Output of a DFT surrogate for known or invented materials

Task: estimate the ML-r2SCAN result for SrCo4Si2 in P4/nmm.
Answer: solar absorptance αs (opaque) 43.6 %

Task: estimate the ML-r2SCAN result for PdAu3Sn4 in P63mc.
Answer: solar absorptance αs (opaque) 25.4 %

Q: What does ML-r2SCAN give for MnCoAs in P-62m?
A: The solar absorptance αs (opaque) is 47.9 %.

Task: estimate the ML-r2SCAN result for Zr4N2AlS in P-6m2.
Answer: solar absorptance αs (opaque) 43.5 %

Q: What does ML-r2SCAN give for La3Ca12Zn in P4/mmm?
A: The solar absorptance αs (opaque) is 34.3 %.

Q: What does ML-r2SCAN give for Mn2Al3Sb3 in Cm?
A: The solar absorptance αs (opaque) is 44.2 %.

Q: What does ML-r2SCAN give for SiSn2Mo3S3 in C2/m?
A: The solar absorptance αs (opaque) is 54.2 %.

Task: estimate the ML-r2SCAN+rVV10 result for PdSrAuTe3 in P21/m.
Answer: solar absorptance αs (opaque) 59.0 %

Q: What does ML-r2SCAN give for La2Pt3InNi4 in P-4m2?
A: The solar absorptance αs (opaque) is 39.8 %.

Task: estimate the ML-r2SCAN result for Y3Sc2Cu4Pd3 in P6/m.
Answer: solar absorptance αs (opaque) 39.0 %

Task: estimate the ML-r2SCAN result for Sr3Pd6Zn2 in Im-3m.
Answer: solar absorptance αs (opaque) 45.4 %

Q: What does ML-r2SCAN give for Nb3Sc2Mo3 in Immm?
A: The solar absorptance αs (opaque) is 34.8 %.

Task: estimate the ML-r2SCAN result for Mg2AgLa16 in R3m.
Answer: solar absorptance αs (opaque) 28.4 %

Q: What does ML-r2SCAN give for Ca2LaAl5Ga2Au13 in P1?
A: The solar absorptance αs (opaque) is 30.6 %.

Task: estimate the ML-r2SCAN result for InOs2Al in Pmmm.
Answer: solar absorptance αs (opaque) 41.3 %

Q: What does ML-r2SCAN give for TaV2C2 in C2?
A: The solar absorptance αs (opaque) is 43.2 %.

Task: estimate the ML-r2SCAN result for NbTaSi4 in C2/m.
Answer: solar absorptance αs (opaque) 48.1 %

Q: What does ML-r2SCAN give for MgTi4N3 in P63/mmc?
A: The solar absorptance αs (opaque) is 42.6 %.

Q: What does ML-r2SCAN give for ZrRhGa3 in P-3m1?
A: The solar absorptance αs (opaque) is 44.6 %.

Task: estimate the ML-r2SCAN result for LaScAu4 in Pmmm.
Answer: solar absorptance αs (opaque) 40.5 %

Q: What does ML-r2SCAN give for Al2Si4Sn6Pd9 in P222?
A: The solar absorptance αs (opaque) is 37.0 %.

Q: What does ML-r2SCAN give for BrFePt2 in Cmmm?
A: The solar absorptance αs (opaque) is 46.7 %.

Q: What does ML-r2SCAN give for Tb3Pd3Ga8 in Imm2?
A: The solar absorptance αs (opaque) is 41.5 %.

Q: What does ML-r2SCAN give for Ag2Zn3SiAs4 in Pmma?
A: The solar absorptance αs (opaque) is 56.7 %.

Q: What does ML-r2SCAN give for Sr4PdNi3 in Pmm2?
A: The solar absorptance αs (opaque) is 49.3 %.

Task: estimate the ML-r2SCAN result for BaCu5MgGa2 in P4/mmm.
Answer: solar absorptance αs (opaque) 32.7 %

Task: estimate the ML-r2SCAN result for Ta5H6Pd9Pb in Pm.
Answer: solar absorptance αs (opaque) 44.9 %

Q: What does ML-r2SCAN give for Zr3Co2 in R-3?
A: The solar absorptance αs (opaque) is 38.7 %.

Task: estimate the ML-r2SCAN result for HfTiNb4 in P-1.
Answer: solar absorptance αs (opaque) 31.4 %

Q: What does ML-r2SCAN give for La4Sc3Rh2 in Cmmm?
A: The solar absorptance αs (opaque) is 39.1 %.

Task: estimate the ML-r2SCAN result for Mg4VZn5 in P4/mmm.
Answer: solar absorptance αs (opaque) 25.2 %

Task: estimate the ML-r2SCAN result for Sc3V6CN2 in P4mm.
Answer: solar absorptance αs (opaque) 45.6 %